Every entry in this file is a machine-learned estimate of what the listed functional would return, not a calculated or measured result. Some random noise has been added.

Property: complex binding energy (sum of the two neutral formation energies minus that of the neutral pair); system: the 1NN complex of the Ni-on-Ge substitution with the F-on-Ge substitution in Ge; surrogate HSE06 value: about 1.36 eV.
Going by surrogate r2SCAN+rVV10, the relaxed separation energy per unit area for Pd(001)/polar orthorhombic hafnia-type HfO2(210) with B at an areal density of 7.9 nm^-2 between film and substrate (remark: this method failed a lab check: a work of adhesion's change between two substrates) should be 1.43 J/m².
The value we adopt for the surrogate r2SCAN best-site segregation energy of an interstitial Hf atom at the boundary between Si(001) and a film of HfGe2 (remark: an idealized interface) is -2.1 eV.
With the surrogate HSE06 functional, the trap binding energy (last interstitial only, all species neutral, positive if trapped) for Fe at an interstitial site added to a monovacancy with three Mg substituted in its first shell in silicon works out to 2.7 eV.
The table lists the surrogate HSE06 pair binding energy (neutral charge states, negative if unbound) for the W_i defect immediately neighbouring one Br atom in place of a host Te atom in zinc-blende CdTe as 0.62 eV.
According to surrogate r2SCAN+rVV10, the work of separation after relaxation for K(110) deposited over an amount of C equivalent to 1/2 ML on TiN(110) (rock salt structure) (remark: this method has passed no lab check, and failed one on pairs that react) equals about 1.26 J/m2.
For the defect in silicon made by adding an extra B atom between lattice sites to a complex of one vacancy and four Sn on adjoining lattice sites (remark: all defects neutral), the interstitial-to-cluster binding energy at the surrogate HSE06 level of theory is 4.3 eV.
For the defect binding energy (pair and separate parts all uncharged, positive means bound) of a pair of adjacent defects in Ge (Fd-3m) comprising F substituting for Ge and Li at an interstitial site, surrogate HSE06 yields 1.93 eV.
